At the ML-r2SCAN with hybrid band edges level, a-Nb2Ge2O9 on top of InGaSb2 (remark: a learned potential made the glass; this method failed a lab check) shows a conduction-band offset ΔE_c (insulator relative to the semiconductor) of 1.83 eV.
At the ML-r2SCAN with hybrid band edges level, a-Hf2P2O9 on top of Si (remark: a learned potential made the glass; this method failed a lab check) shows a conduction-band offset ΔE_c (insulator relative to the semiconductor) of 2.56 eV.
According to ML-r2SCAN with hybrid band edges, a-Ga0.7La0.3O0.91N0.39 on top of GaN (remark: a learned potential made the glass; this method failed a lab check) has a conduction-band offset ΔE_c (insulator relative to the semiconductor) of 0.68 eV.
According to ML-r2SCAN with hybrid band edges, a-TbO0.91N0.39 on top of InGaAs2 (remark: a learned potential made the glass; this method failed a lab check; 4f levels left out) has a conduction-band offset ΔE_c (insulator relative to the semiconductor) of 1.83 eV.
According to ML-r2SCAN with hybrid band edges, a-Ti0.8Si0.2O1.71N0.19 on top of 1L MoS2 (remark: a learned potential made the glass; this method failed a lab check) has a conduction-band offset ΔE_c (insulator relative to the semiconductor) of 0.65 eV.
According to ML-r2SCAN with hybrid band edges, a-Al2Ba2O5 on top of Ge (remark: a learned potential made the glass; this method failed a lab check) has a conduction-band offset ΔE_c (insulator relative to the semiconductor) of 2.62 eV.
At the ML-r2SCAN with hybrid band edges level, amorphous P0.6Mg0.4O1.9 on 4H-SiC (remark: a learned potential made the glass; this method failed a lab check) shows a conduction-band offset ΔE_c (insulator relative to the semiconductor) of 3.59 eV.
At the ML-r2SCAN with hybrid band edges level, a-Lu2O3 on top of SiGe3 (remark: a learned potential made the glass; this method failed a lab check) shows a conduction-band offset ΔE_c (insulator relative to the semiconductor) of 2.34 eV.
At the ML-r2SCAN with hybrid band edges level, a-Ge0.7Si0.3O2 on top of GaAs (remark: a learned potential made the glass; this method failed a lab check) shows a conduction-band offset ΔE_c (insulator relative to the semiconductor) of 1.60 eV.
At the ML-r2SCAN with hybrid band edges level, a-Sc2O3 on top of 1L MoSe2 (remark: a learned potential made the glass; this method failed a lab check) shows a conduction-band offset ΔE_c (insulator relative to the semiconductor) of 2.36 eV.
At the ML-r2SCAN with hybrid band edges level, amorphous Nd0.6Pr0.4O0.91N0.39 on GaN (remark: a learned potential made the glass; this method failed a lab check; 4f levels left out) shows a conduction-band offset ΔE_c (insulator relative to the semiconductor) of 0.50 eV.
According to ML-r2SCAN with hybrid band edges, a-PYO4 on top of 4H-SiC (remark: a learned potential made the glass; this method failed a lab check) has a conduction-band offset ΔE_c (insulator relative to the semiconductor) of 2.56 eV.
According to ML-r2SCAN with hybrid band edges, a-Be0.8Hf0.2O1.2 on top of GaP (remark: a learned potential made the glass; this method failed a lab check) has a conduction-band offset ΔE_c (insulator relative to the semiconductor) of 2.31 eV.
According to ML-r2SCAN with hybrid band edges, a-ScO1.09N0.27 on top of Si (remark: a learned potential made the glass; this method failed a lab check) has a conduction-band offset ΔE_c (insulator relative to the semiconductor) of 1.27 eV.
At the ML-r2SCAN with hybrid band edges level, amorphous B0.8Ti0.2O1.6 on 4H-SiC (remark: a learned potential made the glass; this method failed a lab check) shows a conduction-band offset ΔE_c (insulator relative to the semiconductor) of 1.38 eV.
According to ML-r2SCAN with hybrid band edges, amorphous Nd2Zr2O7 on GaN (remark: a learned potential made the glass; this method failed a lab check; 4f levels left out) has a conduction-band offset ΔE_c (insulator relative to the semiconductor) of 1.54 eV.
At the ML-r2SCAN with hybrid band edges level, amorphous Si0.7P0.3O2.15 on 4H-SiC (remark: a learned potential made the glass; this method failed a lab check) shows a conduction-band offset ΔE_c (insulator relative to the semiconductor) of 3.78 eV.
At the ML-r2SCAN with hybrid band edges level, amorphous La0.6P0.4O1.16N0.5 on monolayer MoSe2 (remark: a learned potential made the glass; this method failed a lab check) shows a conduction-band offset ΔE_c (insulator relative to the semiconductor) of 2.82 eV.
According to ML-r2SCAN with hybrid band edges, a-Ta0.9La0.1O2.4 on top of 4H-SiC (remark: a learned potential made the glass; this method failed a lab check) has a conduction-band offset ΔE_c (insulator relative to the semiconductor) of 0.37 eV.
At the ML-r2SCAN with hybrid band edges level, a-Y0.7Nd0.3O1.5 on top of InGaAs2 (remark: a learned potential made the glass; this method failed a lab check; 4f levels left out) shows a conduction-band offset ΔE_c (insulator relative to the semiconductor) of 2.54 eV.
According to ML-r2SCAN with hybrid band edges, a-Mg0.8Sc0.2O1.1 on top of Ga2AsP (remark: a learned potential made the glass; this method failed a lab check) has a conduction-band offset ΔE_c (insulator relative to the semiconductor) of 1.32 eV.
According to ML-r2SCAN with hybrid band edges, a-Ti0.9Lu0.1O1.95 on top of GaN (remark: a learned potential made the glass; this method failed a lab check) has a conduction-band offset ΔE_c (insulator relative to the semiconductor) of 0.64 eV.
At the ML-r2SCAN with hybrid band edges level, a-Ca2Ta2O7 on top of Si (remark: a learned potential made the glass; this method failed a lab check) shows a conduction-band offset ΔE_c (insulator relative to the semiconductor) of 1.27 eV.
According to ML-r2SCAN with hybrid band edges, a-Ta0.7Mn0.3O1.3 on top of Si (remark: a learned potential made the glass; this method failed a lab check) has a conduction-band offset ΔE_c (insulator relative to the semiconductor) of 0.82 eV.